ML estimates (not simulated directly).

Calculations on I4/mmm K2HgO2(001) on P-3m1 La2O3(0001) with ML-r2SCAN+rVV10 with HSE06 band edges yield a valence offset (film less substrate) of 1.10 eV.

With ML-r2SCAN meta-GGA, we obtain for glassy Si–La–Ti–Sr–O (21 at.% Si, 10.3 at.% La, 2.5 at.% Ti, 1.8 at.% Sr and 64.3 at.% O) (remark: a learned potential made the glass) an estimated gap with tail states of 3.73 eV.

With ML-r2SCAN+rVV10, we obtain for Y$_6$WO$_{12}$ (01-12) covered by zirconium triselenide (001) (remark: this method failed a lab check) a work of separation of 0.46 J/m².

With ML-r2SCAN+rVV10, we obtain for Ni(001) on Ti-ended TiB2(0001) (aluminium diboride structure) (remark: this method failed a lab check) a work of separation of 5.72 J/m².

Calculations on the (011) surface of NbF2Cl2 (Immm) with ML-r2SCAN+rVV10 yield an ionization energy of 6.99 eV.

Calculations on the (001) face of Ga1 Li1 Se4 Zn2 (I-42m, tetragonal) (from the bulk band edges) with ML-HSE06 hybrid DFT yield an ionization energy of 6.09 eV.

Calculations on Ca2GaSi (P21/m) with ML-r2SCAN meta-GGA yield a formation energy of -0.58 eV per atom.

With ML-r2SCAN+rVV10, we obtain for the (11-3) face of B1 F6 P1 (P2$_1$/c, monoclinic) an ionization energy of 8.31 eV.

With ML-r2SCAN meta-GGA, we obtain for the ScAu/AlGaN$_2$ (000-1) interface an interface energy of 0.16 J/m².

Calculations on calcium sulfide (100) on a monoclinic gallium oxide (100) substrate with ML-r2SCAN+rVV10 with HSE06 band edges yield a valence offset (film less substrate) of 2.24 eV.

Calculations on the (20-21) surface of LiI (P-3m1) with ML-r2SCAN+D4 yield a surface energy of 0.17 J/m².

Calculations on AlAs0.8125P0.1875/Si on Co(110) with ML-HSE06+SOC (remark: this method failed a lab check) yield an electron barrier from the first layer into the second of -0.31 eV.

With ML-r2SCAN+rVV10, we obtain for Pnma Mg2SiO4(100) on I41/a ZrGeO4(001) (remark: this method failed a lab check) a work of separation of 1.19 J/m².

With an ML model of a dielectric-dependent hybrid+SOC, we obtain for the β-Al$_{0.75}$In$_{0.5}$Ga$_{0.75}$O$_3$/β-(In$_{0.25}$Ga$_{0.75}$)$_2$O$_3$ interface grown on β-Ga$_2$O$_3$(010) (remark: this method failed a lab check) a hole barrier from the first layer into the second of 0.01 eV.

With ML-HSE06 hybrid DFT, we obtain for C$_{24}$H$_{18}$LiTe$_2$O$_8$ (P-1, triclinic) an estimated band gap of 2.38 eV.

With ML-r2SCAN+rVV10, we obtain for the (110) face of Ni1 S1 (F-43m, cubic) a surface energy of 0.88 J/m².

Calculations on Li on Sr's site in SrAl4O7 (C2/c) with ML-DD-RSH-CAM (remark: further charges may be stable) yield a transition level above valence band (0/-1) of 2.43 eV.

Calculations on substitutional tungsten on the vanadium site (W$_{V}$) in Bi1 Ca2 O6 V1 (Cmc2$_1$, orthorhombic) (in the growth that favours it most) with ML-r2SCAN with HSE06 band edges (remark: further charges may be stable) yield a formation energy with Fermi level in mid gap of 0.56 eV.

Calculations on KLaTe$_2$ (10-14) covered by TiAlN$_2$ (001) [rock salt (100)] with ML-r2SCAN+rVV10 (remark: this method failed a lab check) yield a work of separation of 0.78 J/m².

With ML-r2SCAN meta-GGA, we obtain for Sc3Pd2Al (P4/mmm) a shear modulus of 43.0 GPa.

Calculations on amorphous Sb17Ge25Te51S7 with ML-r2SCAN meta-GGA (remark: a learned potential made the glass) yield a static dielectric constant of 35.4.

With an ML model of a dielectric-dependent hybrid+SOC, we obtain for the Ba$_{0.5}$Pb$_{0.5}$HfO$_3$/barium stannate interface grown on Ca$_{0.5}$Pb$_{0.5}$HfO$_3$(001) (remark: this method failed a lab check) an electron barrier from the first layer into the second of -1.89 eV.

Calculations on the (20-25) surface of Ni2Al3Si (R-3m) with ML-r2SCAN meta-GGA yield a work function of 4.41 eV.

Calculations on antisite mercury on the selenium sublattice (Hg$_{Se}$) in Cd3 Hg3 Mg2 Se4 Te4 (Amm2, orthorhombic) with ML-r2SCAN+rVV10 with HSE06 band edges (remark: further charges may be stable) yield a transition level above valence band (0/-1) of 1.16 eV.